Machine-learning estimates, not calculations

1. wurtzite GaN in P63mc, O on N's site next to interstitial C: surrogate HSE (remark: shallow levels aren't counted) transition level above valence band (+3/+2) 0.36 eV
2. CuAu-type InGaAs2, nearest-neighbor Nb(Ga)–Si(In) pair, an ordered alloy: ML-HSE binding energy (positive if they attract) (Nb_Ga(0) + Si_In(+1) → Nb_Ga–Si_In(+1)) 0.07 eV
3. molybdenite (MoS2) in P6_3/mmc, no. 194, nearest-neighbor F(i)–Ni(i) pair: ML-predicted HSE binding energy (positive if they attract) (between neutral defects) 1.27 eV
4. monoclinic HfO2 in P21/c, interstitial Cu next to interstitial N: estimated HSE (remark: shallow levels aren't counted) transition level above valence band (+4/+3) 1.49 eV
5. rutile GeO2, nearest-neighbor Ag(Ge)–Mg(Ge) pair: estimated HSE (remark: shallow levels aren't counted) transition level above valence band (+1/0) 0.34 eV
6. B4 ZnO, nearest-neighbor La(Zn)–Zn(i) pair: surrogate HSE binding energy (positive if they attract) (La_Zn(+1) + Zn_i(+2) → La_Zn–Zn_i(+3)) -0.86 eV
7. bixbyite In2O3 in Ia-3, Re on In's site next to interstitial F: estimated HSE (remark: shallow levels aren't counted) transition level above valence band (+2/+1) 2.13 eV
8. monoclinic Ga2O3, nearest-neighbor N(O)–Nb(Ga) pair: surrogate HSE binding energy (positive if they attract) (Fermi level at the host's own trapped hole's level) -3.16 eV
9. zinc-blende InP, nearest-neighbor I(P)–Fe(i) pair: ML-predicted HSE binding energy (positive if they attract) (I_P(0) + Fe_i(0) → I_P–Fe_i(0)) 0.2 eV
10. cubic Sc2O3, nearest-neighbor B(Sc)–Hf(Sc) pair: estimated HSE (remark: shallow levels aren't counted) transition level below conduction band (-2/-3) 0.08 eV
11. fluorite CaF2, nearest-neighbor Ga(Ca)–Sb(Ca) pair: estimated HSE (remark: shallow levels aren't counted) transition level above valence band (+2/0) 5.99 eV
12. 4H-SiC, nearest-neighbor v(Si)–Ni(i) pair: surrogate HSE binding energy (positive if they attract) (Fermi level at the valence band's top) 2.35 eV